A fitted model's guesses for possibly hypothetical materials (not calculations).

Calculations on Cu<sub>Cd</sub> in ordered Mg<sub>0.5</sub>Cd<sub>0.5</sub>Se in P-4m2 with an ML model of the study of a defect (r2SCAN+rVV10, against HSE06's band edges, with one trapped carrier's self-interaction removed) (remark: further charges may be stable) yield a defect's formation energy in mid-gap, under the growth that favours it of 0.58 eV.
With ML-r2SCAN+rVV10, we obtain for V<sub>Sc</sub><sup>0</sup> in Sc<sub>8</sub>Ge<sub>3</sub>Sb<sub>10</sub>Te<sub>2</sub> in Pm-3n (Sc-rich growth conditions) a formation energy of 3.15 eV.
Calculations on C5H7Cl2NO2 in P21/c with ML-r2SCAN yield a mean electron effective mass of 5.5 m_e.
With ML-r2SCAN+rVV10 with HSE06 band edges, we obtain for cubic silver (110) on an orthorhombic Cd<sub>2</sub>GeAs<sub>4</sub> (100) substrate (remark: this method failed a lab check) an electron barrier of 0.57 eV.
With ML-r2SCAN+rVV10, we obtain for melt-quenched amorphous titanium aluminum hafnium oxide (Al/(Ti+Al+Hf) = 0.2, Hf/(Ti+Al+Hf) = 0.19) (remark: a learned potential made the glass) a formation energy of -3.38 eV/atom.
With ML-r2SCAN, we obtain for HgTlBr<sub>2</sub>F in P2<sub>1</sub>/m an electronic permittivity by r2SCAN of 4.36.
Calculations on As2SSe2 in R-3m with ML-r2SCAN yield an electronic permittivity by r2SCAN of 26.2.
Calculations on La<sub>8</sub>AsP<sub>3</sub>Se<sub>4</sub> in R-3m with ML-r2SCAN+rVV10 yield a bulk modulus of 76 GPa.
Calculations on melt-quenched amorphous silicon aluminum phosphorus oxide (Al/(Si+Al+P) = 0.26, P/(Si+Al+P) = 0.25) with ML-r2SCAN (remark: a learned potential made the glass) yield a static dielectric constant of 4.33.
Calculations on As<sub>Sn</sub> in stannite copper magnesium tin sulfide (at the allowed chemical potentials that minimize its formation energy) with ML-r2SCAN with HSE06 band edges (remark: further charges may be stable) yield a formation energy with Fermi level in mid gap of 1.04 eV.
Calculations on an orthorhombic calcium titanate (010)/hexagonal gallium(II) sulfide (0001) stack with ML-r2SCAN+rVV10 (remark: this method failed a lab check) yield a work of separation of 0.40 J/m².
With ML-HSE06, we obtain for V<sub>O</sub> in GeTe<sub>2</sub>O<sub>6</sub> in P2<sub>1</sub>/c (remark: further charges may be stable) a transition level above valence band (+1/0) of 2.47 eV.
With ML-r2SCAN+rVV10, we obtain for Zr<sub>2</sub>La<sub>2</sub>O<sub>5</sub>Te<sub>2</sub> in I4/mmm an estimated band gap of 1.35 eV.
Calculations on the In<sub>4</sub>RaSe<sub>7</sub>(010) surface in Pc with ML-r2SCAN yield an ionization energy of 5.68 eV.
With ML-r2SCAN, we obtain for InPt<sub>5</sub>Sc<sub>6</sub> in Cmmm a plasma frequency of 4.81 eV.
Calculations on F-43m BN(111)B on Pnnm CaCl2(010) with ML-r2SCAN+rVV10 (remark: this method failed a lab check) yield a work of separation of 0.72 J/m².
Calculations on FeNiMgLiO<sub>4</sub> in I-4m2 with ML-HSE06 yield an estimated band gap of 3.16 eV.
Calculations on the (103) surface of AlCu2S2 in I4/mmm with ML-r2SCAN yield a work function of 4.81 eV.
Calculations on Sr4IrO6 in R-3c with ML-r2SCAN yield a mean linear thermal expansion at 300 K of 12.0 ppm/K.
Calculations on GaCu<sub>2</sub>Sr<sub>5</sub> in I4/mcm with ML-r2SCAN yield a plasma frequency of 2.05 eV.
Calculations on the In<sub>4</sub>MgCa<sub>5</sub>O<sub>12</sub>(151) surface in Cmmm with ML-r2SCAN yield a surface energy of 1.01 J/m2.
Calculations on amorphous Hf86Ta9Lu5 oxide with ML-r2SCAN+rVV10 (remark: a learned potential made the glass) yield a Young's modulus of 146 GPa.
Calculations on O vacancy in Cu2AlGaO4 in P-3m1 (in the growth that favours it most) with ML-r2SCAN with HSE06 band edges (remark: further charges may be stable) yield a formation energy with Fermi level in mid gap of 3.53 eV.
With ML-HSE06, we obtain for Ba2MnTe3 in Pnna an estimated band gap of 2.18 eV.